Predictions of a model fitted to DFT for materials that may not exist (not simulated directly)

[ML-r2SCAN+U] InPWO6 (P-31c): hole mass (in the ab plane) = 1.18 m_e
[ML-r2SCAN+U] Ca4CoRe2O12 (R-3m): hole mass (in the ab plane) = 3.05 m_e
[ML-r2SCAN meta-GGA] Tl3Bi3HfS8 (R-3m): hole mass (in the ab plane) = 0.39 m_e
[ML-r2SCAN meta-GGA] MgSrV4N8 (P-31m): hole mass (in the ab plane) = 1.32 m_e
[ML-r2SCAN meta-GGA] TiNb4SnO14 (I-42m): hole mass (in the ab plane) = 3.6 m_e
[ML-r2SCAN+rVV10] CsYHg2Br6 (R-3): hole mass (in the ab plane) = 3.2 m_e
[ML-r2SCAN meta-GGA] LiNd3GeS7 (P63): hole mass (in the ab plane) = 1.27 m_e
[ML-r2SCAN meta-GGA] LaCaPS (R-3m): hole mass (in the ab plane) = 1.32 m_e
[ML-r2SCAN+rVV10] FrNa2TaS4 (I-42m): hole mass (in the ab plane) = 2.31 m_e
[ML-r2SCAN meta-GGA] SrPdRhO6 (P312): hole mass (in the ab plane) = 3.4 m_e
[ML-r2SCAN+rVV10] Na3Cr2Bi3O12 (P4/nmm): hole mass (in the ab plane) = 2.86 m_e
[ML-r2SCAN+rVV10] Rb2K2CaAs2 (R-3m): hole mass (in the ab plane) = 2.80 m_e
[ML-r2SCAN meta-GGA] SrLa2MnS5 (I4/mcm): hole mass (in the ab plane) = 2.84 m_e
[ML-r2SCAN meta-GGA] ZnGeTeO6 (P321): hole mass (in the ab plane) = 9.2 m_e
[ML-r2SCAN meta-GGA] Mg2ZrSi4O12 (R3): hole mass (in the ab plane) = 9.5 m_e
[ML-r2SCAN meta-GGA] Cs2NaAgF6 (I4/mmm): hole mass (in the ab plane) = 11.8 m_e
[ML-r2SCAN+rVV10] KTlIn2I8 (I-4): hole mass (in the ab plane) = 2.16 m_e
[ML-r2SCAN+rVV10] BeAgTeBr (R-3m): hole mass (in the ab plane) = 0.59 m_e
[ML-r2SCAN meta-GGA] TeO3 (P63/mcm): hole mass (in the ab plane) = 6.2 m_e
[ML-r2SCAN+rVV10] BaCa2S3 (P-3m1): hole mass (in the ab plane) = 0.98 m_e
[ML-r2SCAN+U] K5Al3O6 (I-42d): hole mass (in the ab plane) = 5.0 m_e
[ML-r2SCAN+U+rVV10] CdCoBr4 (P-42c): hole mass (in the ab plane) = 3.2 m_e
[ML-r2SCAN+rVV10] Cs3Y3US8 (R-3m): hole mass (in the ab plane) = 5.9 m_e
[ML-r2SCAN+rVV10] Cs4Ru2OBr10 (I4/mmm): hole mass (in the ab plane) = 3.7 m_e